P4/nmm ZrSiSe(001) on Fm-3m Cu(100), fit 3; ML-r²SCAN+rVV10 (remark: this method failed a lab check); work of separation: 1.29 J/m²
Sr5Mg4In (#123); ML-DFT-r2SCAN (remark: without LO-TO splitting); top optical phonon: 190 cm⁻¹
Sn on 3C-SiC(001); ML-r²SCAN with HSE06 band edges (remark: this method failed a lab check); electron barrier: 0.41 eV
TaC(100) on Ba3SiO5(112); ML-r²SCAN+rVV10 with HSE06 band edges (remark: this method failed a lab check); electron barrier: 3.46 eV
a-Ga2O3–Al2O3 (79 mol% Ga2O3, 21 mol% Al2O3); ML-DFT-r2SCAN (remark: a learned potential made the glass); estimated gap with tail states: 3.27 eV
Na2Pu3TiP6O24 (#11); ML-r²SCAN+U; hole mass: 12.2 m_e
amorphous Ni59Y23Si18 oxynitride with 56% N; ML-r²SCAN+rVV10 (remark: a learned potential made the glass); density: 5.08 g/cm³
amorphous As22S78; ML-r²SCAN+rVV10 (remark: a learned potential made the glass); Young's modulus: 11.3 GPa
Sr3Pd2Cu (#229); ML-DFT-r2SCAN; plasma frequency: 3.85 eV
marcasite-type OsSb2, Os_Sb + Sb_Os antisite pair, charge: 0; ML-DFT-r2SCAN; energy to exchange two nearby atoms: 5.05 eV
Rh2Ni4Cu3 (#164); ML-DFT-r2SCAN; estimated band gap: 0.00 eV
MnRhPdGe(100) (#99); ML-DFT-r2SCAN; adsorption energy of O by r2SCAN: -0.11 eV
AlCO3 (Pmn21); ML-r²SCAN, quasi-harmonic to first order; mean linear thermal expansion at 300 K by r2SCAN: 7.1 10⁻⁶/K
C4H6PtS6 (P21/c); ML-DFT-HSE06; electronic permittivity: 4.42
ordered SnZr0.25Hf0.75O3 (#107), migration of the Sn vacancy, ion charge: 2, path: the easiest; ML-HSE06 on a learned potential's paths; migration barrier: 2.15 eV
Pd20Te7(01-12) deposited on Bi2O3(10-1); ML-r²SCAN+rVV10 (remark: this method failed a lab check); work of separation: 0.80 J/m²
Sc2Mo3O12 (#60), point defect Mn_{Sc}; ML-DFT-HSE06 (remark: further charges may be stable); transition level above valence band (+1/0): 1.48 eV
CaMg2/GaSb(001) interface; ML-r²SCAN with HSE06 band edges (remark: this method failed a lab check); electron barrier: 0.04 eV
Sr3EuVSnO5 (#62), point defect La_{Sr}; ML-DFT-HSE06 (remark: further charges may be stable); transition level above valence band (+1/0): 0.97 eV
ML WSSe (S side down) on a Rh(111) electrode; ML-r²SCAN+rVV10 with HSE06 band edges (remark: this method failed a lab check); electron barrier: 0.80 eV
EuSi2/AlGaN2(10-10) interface; ML-r²SCAN with HSE06 band edges (remark: this method failed a lab check); electron barrier: 1.51 eV
amorphous Al67As33 oxide; ML-r²SCAN with HSE06's shift (remark: a learned potential made the glass; this method failed a lab check); estimated Tauc gap: 4.75 eV
Rh3Te4 (#164); ML-r²SCAN+D4; shear modulus: 33.1 GPa
amorphous La63B16H18C3 at 2.414 g/cm³; ML-r²SCAN+rVV10 (remark: a learned potential made the glass); formation energy: -0.10 eV/atom
MgAg3In3 (R-3); ML-DFT-r2SCAN; shear modulus: 22.4 GPa
CaMo2O7 (R-3); ML-DFT-r2SCAN; shear modulus: 10.0 GPa
Na3Ba3AlP4 (#186), point defect Fe_{Al}; an ML model of the study of a defect (r²SCAN, against HSE06's band edges) (remark: further charges may be stable); defect's formation energy in mid-gap, under the growth that favours it: 0.38 eV
crystalline Y3AlN4/a-HfO2 stack; ML-DFT-r2SCAN (remark: a learned potential made the glass; this method failed a lab check); effective work function: 3.64 eV
amorphous Sb20Si8Te49Se23; ML-r²SCAN with HSE06's shift (remark: a learned potential made the glass; this method failed a lab check); estimated Tauc gap: 0.87 eV
Pd4Cu3H3 (#107); ML-r²SCAN+rVV10; shear modulus: 52 GPa
body-centered cubic W(100) on Ge(100); ML-r²SCAN+rVV10 with HSE06 band edges (remark: this method failed a lab check); electron barrier: 0.61 eV
BiSb3Te6 (#6), neutral point defect Va_{Te}, Te-rich; ML-r²SCAN+rVV10; defect formation energy: 1.49 eV